Approximate values: calculated results with some random noise added.

Entry for Sb substituting for As at the Al$_{0.5}$Ga$_{0.5}$As/GaAs(001) heterointerface (1.56×10¹⁴ cm⁻²): approximate HSE06 hybrid DFT interface segregation energy with respect to a bulk-like site in Al$_{0.5}$Ga$_{0.5}$As = about -0.1 eV.
With approximate HSE06 hybrid DFT, the migration barrier along [0 1 0] for Si migration by the interstitial mechanism in YF3 (Pnma, orthorhombic, charge 0) is about 0.75 eV.
Approximate r²SCAN (Ansatz, on a learned potential's structure, coarse mesh) energy of segregation per defect for the Σ7(123) GB of Rh doped interstitially with H at position 1 and S at position 3 and substitutionally with H at the spacious site and P at the tight site: -0.4 eV.
Approximate r²SCAN+rVV10 puts the unrelaxed W$_{sep}$ for h-BN monolayer on a W(100) electrode at about 1.08 J/m^2.
